Surrogate-model predictions

surrogate HSE predicts that the (N_{i}–Ni_{i}) defect complex in monoclinic hafnium oxide has a binding energy (> 0 is attractive) for (N_{i}–Ni_{i})⁻ formed from N_{i}⁻ + Ni_{i}⁰ of 0.94 eV.

surrogate HSE gives the (Si_{C}–Cl_{i}) defect complex in 4H-silicon carbide (remark: shallow levels aren't counted) an E(+/−) - E_VBM of 2.6 eV.

ML-predicted HSE gives Ag on Si's site next to Pt on Si's site in diamond cubic Si in Fd-3m (remark: shallow levels aren't counted) an E(+/0) - E_VBM of 0.3 eV.

ML-estimated HSE predicts that the (Ba_{Si}–H_{i}) defect complex in alpha-quartz silica has a binding energy (> 0 is attractive) for neutral defects of 6.14 eV.

surrogate HSE gives the (Ca_{Ga}–Mg_{Ga}) defect complex in beta-gallium oxide a binding energy (> 0 is attractive) for (Ca_{Ga}–Mg_{Ga})⁰ formed from Ca_{Ga}⁰ + Mg_{Ga}⁰ of 0.55 eV.

ML-estimated HSE predicts that the (As_{N}–Ni_{Al}) defect complex in wurtzite aluminum nitride in P6_3mc, no. 186 (remark: shallow levels aren't counted) has an E_CBM - E(4+/3+) of 5.53 eV.

ML-predicted HSE gives the (Be_{i}–Mn_{i}) defect complex in monoclinic zirconia in P2_1/c, no. 14 (remark: shallow levels aren't counted) an E_CBM - E(5+/4+) of 3.53 eV.

ML-HSE predicts that the (Ca_{Al}–Sc_{Al}) defect complex in sapphire (alumina) (remark: shallow levels aren't counted) has an E(2+/+) - E_VBM of 0.18 eV.

surrogate HSE gives the (Mg_{Hf}–Na_{Hf}) defect complex in ordered Hf0.5Zr0.5O2 in Pc, no. 7 (an ordered alloy) (remark: shallow levels aren't counted) an E(−/2−) - E_VBM of 1.46 eV.